Machine-learning estimates, not calculations

| Formula | Functional | Remark | Work of separation [J/m²] |
|---|---|---|---|
| hexagonal WN (0001) grown on cubic ScNiBi (110) | ML-predicted r²SCAN+rVV10 | this method failed a lab check: work of separation | 3.4 |
| β′-NbRu (110) grown on hexagonal InGaO3 (0001) | ML-predicted r²SCAN+rVV10 | this method failed a lab check: work of separation | 2.8 |
| cubic C (111) grown on tetragonal Ba2TiSi2O8 (100) | ML-predicted r²SCAN+rVV10 | - | 1.5 |
| emplectite BiCuS2 (100) grown on rhombohedral RbYS2 (0001) | ML-predicted r²SCAN+rVV10 | - | 0.4 |
| tetragonal V8N (100) grown on B2 TiRe (100) | ML-predicted r²SCAN+rVV10 | - | 6.3 |
| orthorhombic CaTi2O4 (001) grown on cubic GaN (100) | ML-predicted r²SCAN+rVV10 | this method failed a lab check: work of separation | 2.8 |
| rutile IrO2 (101) grown on orthorhombic GdAlO3 (110) | ML-predicted r²SCAN+rVV10 | this method failed a lab check: work of separation | 2.4 |
| monoclinic NbTe2 (10-1) grown on rhombohedral BaTiF6 (01-12) | ML-predicted r²SCAN+rVV10 | this method failed a lab check: work of separation | 0.2 |
| trigonal ZrTe2 (0001) grown on tetragonal SrS2 (112) | ML-predicted r²SCAN+rVV10 | this method failed a lab check: work of separation | 0.4 |
| Cmcm YGe3(010) on P63/mmc Tm(10-10) | ML-predicted r²SCAN+rVV10 | - | 3.3 |
| Ca(111) on S-ended Ti2SC(0001) (211 MAX structure) | ML-predicted r²SCAN+rVV10 | this method has passed no lab check, and failed one on pairs that react | 2.8 |
| Ca (111)/NiGe (111) | ML-predicted r²SCAN+rVV10 | this method has passed no lab check, and failed one on pairs that react | 2.3 |
| orthorhombic BaPd (010) grown on L21 Co2MnAl (100) | ML-predicted r²SCAN+rVV10 | - | 1.8 |
| wolframite InNbO4 (110) grown on spinel MgSc2S4 (110) | ML-predicted r²SCAN+rVV10 | - | 1.4 |
| tetragonal MgF2 (110) grown on chalcopyrite CuInTe2 (001) | ML-predicted r²SCAN+rVV10 | - | 0.4 |
| hexagonal Hf (10-11) grown on cubic SrS (100) | ML-predicted r²SCAN+rVV10 | this method failed a lab check: work of separation | 1.1 |
| cubic ScS (100) grown on α-Ga (001) | ML-predicted r²SCAN+rVV10 | - | 1.1 |
| Pt (001)/YSi (111) | ML-predicted r²SCAN+rVV10 | this method has passed no lab check, and failed one on pairs that react | 4.4 |
| fcc Cu (100) grown on hexagonal Sr3GaN3 (0001) | ML-predicted r²SCAN+rVV10 | this method failed a lab check: work of separation | 1.5 |
| cubic AcH2 (110) grown on tetragonal AgGaSe2 (101) | ML-predicted r²SCAN+rVV10 | this method failed a lab check: work of separation | 1.5 |
| γ′-Cu3Al (001) grown on AlB2-type YSi2 (10-11) | ML-predicted r²SCAN+rVV10 | - | 2.3 |
| cubic Li3Sb (100) grown on cubic FeSi (100) | ML-predicted r²SCAN+rVV10 | - | 1.9 |
| rhombohedral PdCoO2 (01-12) grown on fcc Ni (100) | ML-predicted r²SCAN+rVV10 | - | 3 |
| cubic CoAl (110) grown on cubic ZnGa2O4 (100) | ML-predicted r²SCAN+rVV10 | this method failed a lab check: work of separation | 2.4 |